A fitted model's guesses for materials that may not exist (not simulated directly).

ML-r²SCAN predicts that GeSi31O64 in C2 has an εs of 4.31.